Estimates, from a fitted model

# ML-estimated Vickers hardness [gigapascals]; ML-estimated Debye θ [K]; ML-estimated energy of formation [eV/atom]; ML-estimated volume per atom V₀ [Å³]
AlIrLa: 6.8, 224, -0.83, 21
SiNbMoPd: 9.4, 348, -0.50, 15.0
TaC0.9021O0.0279: 18.4, 574, -0.76, 11.1
Sb1.7P0.3O3: 3.08, 256, -1.66, 16.1
Na3Ti5SiSe13: 2.10, 207, -1.16, 23
Fe0.93Ni0.07As: 6.6, 409, -0.23, 13.8
Os0.47W0.53C: 18.4, 515, -0.04, 10.3
Mn7GeO12: 10.1, 527, -2.03, 10.3